Properties predicted by machine learning for real and hypothetical materials:

formula, space group, case, method, electron work function [eV]
(111) Al₂BiO₃ surface, #115, -, ML-r²SCAN+rVV10, 4.33
NbFe2Rh3, P-62m, (10-11) surface, ML-r2SCAN, 4.29
(11-26) Cu₃Cr₃Te₈ surface, #166, -, ML-r2SCAN, 5.06
(010) ZrNb₂Sn surface, #63, -, ML-r2SCAN, 3.57
(10-12) Nb₄GeN₃ surface, #194, -, ML-r2SCAN, 3.69
(01-12) ScTiN₂ surface, #166, -, ML-r2SCAN, 2.67
(101) AlTiN surface, #129, -, ML-r2SCAN, 3.70
HfNb7, P4/mmm, (312) surface, ML-r2SCAN, 3.80
(100) PtZrRh₂ surface, #225, -, ML-PBEsol, 4.58
(331) Ca₄MgPt surface, #216, -, ML-r2SCAN, 2.90
(100) ThRuC₂ surface, #38, -, ML-r²SCAN+rVV10, 2.63
(221) Sc₂MgSi₂ surface, #127, -, ML-r2SCAN, 3.89